- tetragonal ZnCoCaP (P4/nmm): ML-r²SCAN+rVV10 reflectance at the dip 42 %
- tetragonal FeZnSc2 (P4/mmm): ML-DFT (r2SCAN) reflectance at the dip 40 %
- hexagonal Fe6ZnTi3Ba2 (P-6m2): ML-DFT (r2SCAN) reflectance at the dip 48 %
- orthorhombic IrMg2Sc (Cmcm): ML-DFT (r2SCAN) reflectance at the dip 45 %
- rhombohedral Pa3HfGe4 (R3): ML-DFT (r2SCAN) reflectance at the dip 44 %
- orthorhombic Pt2Zn3Si3 (Cmcm): ML-DFT (r2SCAN) reflectance at the dip 48 %
- cubic RhNiScMg (F-43m): ML-DFT (r2SCAN) reflectance at the dip 37 %
- hexagonal Al3PtMg2 (P6_3/mmc): ML-DFT (r2SCAN) reflectance at the dip 59 %
- tetragonal Ni9Mn4Sc3Zr12 (P4/mmm): ML-DFT (r2SCAN) reflectance at the dip 48 %
- tetragonal Ni6Mn6EuSb2As2 (I4/mmm): ML-DFT (r2SCAN) reflectance at the dip 43 %
- Mn4CuC2 (Cmcm): ML-DFT (r2SCAN) reflectance at the dip 44 %
- cubic PdZnPtSc (F-43m): ML-DFT (r2SCAN) reflectance at the dip 33 %